Machine-learning estimates, not calculations

estimated r²SCAN+rVV10 run on trigonal ZrTe2(0001) deposited on cubic RhSi(100) finished: interfacial work of separation = 0.87 J/m²
estimated r²SCAN+rVV10 run on fcc Pb(111) deposited on trigonal Zr5Te6(10-10) finished: interfacial work of separation = 0.82 J/m²
estimated r²SCAN+rVV10 run on ZrO2(101) (tetragonal zirconia type)/TiAl(101) interface (remark: this method failed a lab check: a work of adhesion's change between two substrates) finished: interfacial work of separation = 1.66 J/m²
estimated r²SCAN+rVV10 run on hcp Os(10-10) deposited on cubic Li2S(110) (remark: this method failed a lab check: work of separation) finished: interfacial work of separation = 1.4 J/m²
estimated r²SCAN+rVV10 run on Fd-3m LaRu2(111) on C2/m NbTe2(20-1) finished: interfacial work of separation = 1.78 J/m²
estimated r²SCAN+rVV10 run on orthorhombic In4Se3(010) deposited on cubic InP(100) finished: interfacial work of separation = 0.43 J/m²
estimated r²SCAN+rVV10 run on hexagonal LaZn5(0001) deposited on AlB2-type ThNi2(0001) finished: interfacial work of separation = 3.56 J/m²
estimated r²SCAN+rVV10 run on P63/mmc PdTe(10-10) on I4/mmm Bi2O2Te(103) (remark: this method failed a lab check: work of separation) finished: interfacial work of separation = 0.41 J/m²
estimated r²SCAN+rVV10 run on ZrSi2-type HfGe2(010) deposited on A15 Nb3Au(100) finished: interfacial work of separation = 3.95 J/m²
estimated r²SCAN+rVV10 run on hexagonal Be(0001) deposited on fcc Ac(110) finished: interfacial work of separation = 2.02 J/m²
estimated r²SCAN+rVV10 run on hexagonal MgB2(10-11) deposited on orthorhombic FeAl3Si2(001) finished: interfacial work of separation = 2.18 J/m²
estimated r²SCAN+rVV10 run on α-Th(100) deposited on perovskite CaSnO3(010) (remark: this method failed a lab check: work of separation) finished: interfacial work of separation = 4.66 J/m²
estimated r²SCAN+rVV10 run on bcc Li(110) deposited on orthorhombic Ca3SiO(001) (remark: this method failed a lab check: work of separation) finished: interfacial work of separation = 0.81 J/m²
estimated r²SCAN+rVV10 run on monoclinic Nb2Se(100) deposited on tetragonal Nb4O5(100) finished: interfacial work of separation = 2.42 J/m²
estimated r²SCAN+rVV10 run on cubic ScB12(110) deposited on CsCl-type TlCl(110) (remark: this method failed a lab check: work of separation) finished: interfacial work of separation = 1.19 J/m²
estimated r²SCAN+rVV10 run on monoclinic As2Te3(100) deposited on tetragonal NiSi3P4(100) finished: interfacial work of separation = 0.5 J/m²
estimated r²SCAN+rVV10 run on cubic BaMoO3(111) deposited on cubic LiI(100) (remark: this method failed a lab check: work of separation) finished: interfacial work of separation = 0.54 J/m²
estimated r²SCAN+rVV10 run on bcc Na(110) deposited on α-V3S(100) finished: interfacial work of separation = 1.21 J/m²
estimated r²SCAN+rVV10 run on tetragonal Nb5Se4(100) deposited on Chevrel-phase Mo3Te4(01-12) finished: interfacial work of separation = 1.09 J/m²
estimated r²SCAN+rVV10 run on CsCl-type SmRh(110) deposited on cubic SrTiO3(110) (remark: this method failed a lab check: work of separation) finished: interfacial work of separation = 1.78 J/m²
estimated r²SCAN+rVV10 run on TaN(10-11) [P-62m] deposited on tetragonal Ta5Si3(101) finished: interfacial work of separation = 3.68 J/m²
estimated r²SCAN+rVV10 run on L12 VRh3(111) deposited on orthorhombic ThSe2(001) (remark: this method failed a lab check: work of separation) finished: interfacial work of separation = 2.05 J/m²
estimated r²SCAN+rVV10 run on rhombohedral RbSmS2(10-14) deposited on cubic AlSb(110) finished: interfacial work of separation = 0.54 J/m²
estimated r²SCAN+rVV10 run on antifluorite-type Li2O(110)/Hf(0001) interface (remark: this method failed a lab check: a work of adhesion's change between two substrates) finished: interfacial work of separation = 1.63 J/m²